Machine-learning estimates, not calculations

{"compound": "4H-SiC", "space_group": "P63mc", "system": "complex of arsenic in place of one silicon atom and gold in place of one silicon atom", "method": "ML-estimated HSE06", "charge-conserving binding energy for As_Si(+1) + Au_Si(-1) → As_Si–Au_Si(0) [eV]": 0.59}
{"compound": "CaF2", "space_group": "Fm-3m", "system": "S on F's site next to Zr on Ca's site", "method": "ML-estimated HSE06", "remark": "shallow levels aren't counted", "transition level above valence band (+3/+2) [eV]": 2.65}
{"compound": "monoclinic Ga2O3", "system": "Nb_Ga substitutional defect paired with interstitial Li at nearest-neighbour distance", "method": "ML-predicted HSE06", "binding energy (attraction positive) for Nb_Ga(+2) + Li_i(+1) → Nb_Ga–Li_i(+3) [eV]": -0.66}
{"compound": "zinc-blende GaAs", "system": "C_As–V_As complex [0]", "method": "estimated r2SCAN", "migration enthalpy [eV]": 2.59}
{"compound": "α-quartz SiO2", "system": "Ga on the Si site paired with a Zn_Si substitution", "method": "ML-HSE06", "energy gain upon Ga_Si(-1) + Zn_Si(-1) → Ga_Si–Zn_Si(-2) [eV]": -0.27}
{"compound": "monoclinic HfO2", "system": "1NN complex of Y substituting for Hf with As at a site normally held by O", "method": "surrogate HSE06", "remark": "shallow levels aren't counted", "location of ε(+2/+1) above the valence band edge [eV]": 2.34}
{"compound": "diamond (C)", "system": "one N atom in an interstitial position and the P_C substitutional defect side by side", "method": "ML-estimated HSE06", "neutral complex dissociation energy [eV]": 3.33}
{"compound": "wurtzite AlN", "space_group": "P63mc", "system": "As occupying one N site directly beside K at a site normally held by Al", "method": "surrogate HSE06", "binding energy in the neutral charge state [eV]": 2.24}
{"compound": "α-Al2O3", "system": "Al-site Ba with an adjacent Al vacancy carrying total charge -4", "method": "estimated r2SCAN", "migration barrier [eV]": 2.77}
{"compound": "rhombohedral LaAlO3", "space_group": "R-3c", "system": "C interstitial with the H_i defect as its nearest neighbour", "method": "ML-predicted HSE06", "association energy for C_i(-2) + H_i(+1) → C_i–H_i(-1) [eV]": 1.77}
{"compound": "bulk hexagonal BN", "system": "extra Cl atom between lattice sites in the first coordination shell of one Mn atom in an interstitial position", "method": "ML-estimated HSE06", "charge-conserving binding energy for Cl_i(-1) + Mn_i(+1) → Cl_i–Mn_i(0) [eV]": 2.29}
{"compound": "SnO", "space_group": "P4/nmm", "system": "interstitial Ta diffusion, tetragonal, charge +4", "method": "ML-r2SCAN", "migration barrier [eV]": 1.24}